Estimates for ideal, clean interfaces

Task: estimate the ML-r2SCAN+rVV10 result for a SiGe(110)/Bi<sub>2</sub>Al<sub>4</sub>O<sub>9</sub>(100) junction.
Answer: work of separation 1.45 J/m²

Q: What does ML-r2SCAN+rVV10 give for a TiSe(10-10)/MgPd(100) junction?
A: The work of separation is 1.73 J/m².

Q: What does ML-r2SCAN+rVV10 give for an Al(111)/Co<sub>2</sub>FeGa(111) junction?
A: The work of separation is 4.23 J/m².

Task: estimate the ML-r2SCAN+rVV10 result for a TiTe<sub>2</sub>(0001)/Co<sub>2</sub>MnSi(111) junction.
Answer: work of separation 2.38 J/m²